{"formula": "Ga3Au2Sr2", "sg": "C2/m, no. 12", "xc": "ML-DFT-r2SCAN", "elastic stiffness C13 [GPa]": 37}
{"formula": "AuTi3S", "sg": "Cmcm, no. 63", "xc": "ML-DFT-r2SCAN", "elastic stiffness C13 [GPa]": 106}
{"formula": "PbRhCrBaO5", "sg": "P4/mmm, no. 123", "xc": "ML-r²SCAN+U", "elastic stiffness C13 [GPa]": 72}
{"formula": "Rh7Pt14Mg29LaSr24", "sg": "Pm, no. 6", "xc": "ML-DFT-r2SCAN", "elastic stiffness C13 [GPa]": 29}